ML-DFT-r2SCAN predicts that BaZrTeO6 [P312] has a frequency of the highest phonon mode of 713 cm-1.
ML-r²SCAN+SOC predicts that C4H7LiTe2 [P21/c] has a spin splitting of the valence band of 0.00 meV.
ML-DFT-r2SCAN predicts that HfNb2C2 [Immm] has an elastic constant C44 of 105.2 GPa.
ML-DFT-r2SCAN gives Cd2Fe3Pt3 [Pmmm] a compressional wave velocity of 4.19 km s⁻¹.